crystal  symmetry  case  theory  valence band maximum below the vacuum level [eV]
tetragonal Ba2 F6 Mg1  I4/mmm, #139  (1 0 0) facet, from the bulk band edges  ML-r2SCAN+U  7.97
orthorhombic Zn(NH₃)CO₃  Pna2₁, #33  (0 1 0) facet, from the bulk band edges  ML-HSE  7.79
trigonal Ba1 Ca2 N2  P3̄m1, #164  (0001) facet, from the bulk band edges  ML-HSE  2.34
cubic Rh1 Sb1 Ti1  F4̄3m, #216  (1 1 0) facet, from the bulk band edges  ML-HSE  4.63
triclinic Mo1 Ni1 O4  P1̄, #2  (1 1̄ 2) facet, from the bulk band edges  ML-r²SCAN  7.53
cubic K2 Ni2 O3  I2₁3, #199  (3 3 2) facet, from the bulk band edges  ML-r2SCAN+U  3.40
orthorhombic Ca1 O5 Sn2  Pbam, #55  (1 0 0) facet, from the bulk band edges  ML-r²SCAN  7.25
monoclinic Mn1 O12 P2 Rh1 V1  C2/m, #12  (2 0 1̄) facet, from the bulk band edges  ML-HSE  9.10
orthorhombic B15 Rb4 S9 Se9  Pban, #50  (0 2 1) facet, from the bulk band edges  ML-HSE  5.47
orthorhombic Ge2 Mg6 Si1  Immm, #71  (0 1 3) facet, from the bulk band edges  ML-r²SCAN  3.41
tetragonal Cu2 La1 O4  P4₂/n, #86  (1 1 0) facet, from the bulk band edges  ML-HSE  5.71
monoclinic Hf1 O2  P2₁/c, #14  (0 0 1) facet, from the bulk band edges  ML-r²SCAN  7.73
Li7SbO6  R3  (10-11) surface, from the bulk band edges  ML-HSE  5.96
monoclinic Th(C₂O₄)₂·2H₂O  C2/c, #15  (0 1 1) facet, from the bulk band edges  ML-HSE  8.42
PtTlTaO6  P42nm  (110) surface, from the bulk band edges  ML-HSE  8.00
WO3  Pbcn  (010) surface, from the bulk band edges  ML-HSE  9.16
monoclinic Cd2 F7 Rh1  P2₁/c, #14  (1 1 0) facet, from the bulk band edges  ML-r²SCAN  7.32
MgBr2  P-3m1  (10-13) surface, from the bulk band edges  ML-r2SCAN+rVV10  7.73
orthorhombic Cd1 N2  Pna2₁, #33  (1 0 0) facet, from the bulk band edges  ML-HSE  5.46
rhombohedral Bi1 In3 O8 Sr2  R3m, #160  (123̄2) facet, from the bulk band edges  ML-HSE  5.20
triclinic O8 S2 V1  P1, #1  (1 1 1) facet, from the bulk band edges  ML-r2SCAN+U  8.54
orthorhombic Ca7 Cr1 N6  Pbcn, #60  (1 0 0) facet, from the bulk band edges  ML-HSE  2.63
monoclinic F7 K2 Pu1  C2/c, #15  (1 1 1) facet, from the bulk band edges  ML-r2SCAN+U  8.20
triclinic C₂₆H₁₆N₈O₄  P1̄, #2  (0 0 1) facet, from the bulk band edges  ML-r²SCAN  5.63